LaYSiS5 (P4/nmm), (102) surface | ML-r2SCAN+rVV10 | ionization energy: 5.8 eV
InAs/In0.125Ga0.875Sb on In0.875Al0.125As(110) | ML-HSE06+SOC (remark: this method failed a lab check) | valence band offset (InAs relative to In$_{0.125}$Ga$_{0.875}$Sb): -0.7 eV
amorphous Si87Y13 oxynitride with 16% N | an ML model of a learned potential | mass density (ρ): 2.7 g/cm3
NiCoFe$_{2}$Mo$_{2}$O$_{8}$ (C2/m, no. 12) | ML-r2SCAN+U | predicted band gap: 1.3 eV
amorphous Hf64La30Te6 oxide | ML-r2SCAN+rVV10 (remark: a learned potential made the glass) | elastic modulus: 111 GPa
LiMnSbCO$_{6}$ (R$\bar{3}$, no. 148) | ML-r²SCAN | CBM effective mass: 0.6 m₀
SrCaGa$_{2}$Te$_{2}$S$_{3}$(11$\bar{2}$0) (P6$_{3}$, no. 173) | ML-r²SCAN | ionization energy: 5.5 eV
BaCa$_{2}$Al$_{3}$Ir$_{18}$ (Pmc2$_{1}$, no. 26) | ML-r²SCAN | bulk elastic modulus: 212 GPa